Estimates, from a fitted model

# ML-estimated band gap energy [electron volts]
Hg₂.₉₂Ag₀.₀₈AsSe₄Br 2.09
Ba₀.₀₅Sr₁.₉₅Sb₂S₃O₂ 2.37
Hf₀.₂₈Ti₀.₇₂Se₂ 0.12
Cs₃NiF₅ 5.05
Cu2.88Ag0.12TaSe2S2 2.51
P₂Yb 0.70
Mg₁.₂Hg₀.₈GeSe₄ 1.94
Er₂Os₂O₇ 0.42